Machine-learning estimates, not calculations

| formula | functional | remark | work of separation [J m⁻²] |
|---|---|---|---|
| Fm-3m Cu(111) on R-3c Ni3C(10-14) | ML-r2SCAN+rVV10 | - | 3.5 |
| L12 CuAu3(111)/tetragonal CuAl2(110) | ML-r2SCAN+rVV10 | - | 2.7 |
| Pbam Ti9Se2(100) on P63mc CdSe(11-20) | ML-r2SCAN+rVV10 | this method failed a lab check: work of separation | 2.4 |
| CuAu(101) on a HfN(110) substrate | ML-r2SCAN+rVV10 | this method has passed no lab check, and failed one on pairs that react | 3 |
| cubic MgAu(110)/wurtzite CuI(11-20) | ML-r2SCAN+rVV10 | this method failed a lab check: work of separation | 0.7 |
| P63/mmc CuAlO2(11-20) on Cmcm Ta3N5(001) | ML-r2SCAN+rVV10 | - | 1.6 |
| orthorhombic PdGe(011)/cubic CoAl(111) | ML-r2SCAN+rVV10 | - | 3.8 |
| F-43m GaAs(110) on F-43m VFeSb(100) | ML-r2SCAN+rVV10 | - | 1.6 |
| cubic ZrO2(111)/rhombohedral Cs2O(0001) | ML-r2SCAN+rVV10 | - | 0.4 |
| cubic InAs(111)A/SiO2(101) [I-42d] | ML-r2SCAN+rVV10 | - | 1.4 |
| hexagonal Hf(10-11)/rhombohedral Sb(0001) | ML-r2SCAN+rVV10 | - | 2.1 |
| orthorhombic LaRh(001)/fluorite-type PtIn2(111) | ML-r2SCAN+rVV10 | - | 1.8 |
| P-1 Te3SeO8(001) on Pnma SnSe(100) | ML-r2SCAN+rVV10 | - | 0.3 |
| tetragonal MoO2(101)/tetragonal Hf3Ge2(110) | ML-r2SCAN+rVV10 | - | 3.6 |
| L12 CuAu3(110)/tetragonal Zr5Te4(110) | ML-r2SCAN+rVV10 | - | 1.6 |
| rhombohedral KPrTe2(10-14)/cubic SrCl2(110) | ML-r2SCAN+rVV10 | - | 0.5 |
| monoclinic TaSb2(001)/hexagonal Nb4AlC3(0001) | ML-r2SCAN+rVV10 | - | 3.8 |
| P42/mnm TaO2(100) on I4/mmm Pa(110) | ML-r2SCAN+rVV10 | - | 2.9 |
| F-43m ZnTe(111)B on R-3m RbPrSe2(0001) | ML-r2SCAN+rVV10 | - | 0.4 |
| rutile IrO2(100)/antifluorite Ir2P(110) | ML-r2SCAN+rVV10 | - | 2.6 |
| cubic RuAl(100)/body-centered tetragonal In(101) | ML-r2SCAN+rVV10 | - | 3.9 |
| Fm-3m Au(100) on Fm-3m Pt(110) | ML-r2SCAN+rVV10 | - | 3.1 |
| Fm-3m RbCl(100) on P63mc ZnO(0001)A | ML-r2SCAN+rVV10 | - | 0.6 |
| Fd-3m Bi2Ru2O7(100) on Pnma Sr2Sn(100) | ML-r2SCAN+rVV10 | this method failed a lab check: work of separation | 2.8 |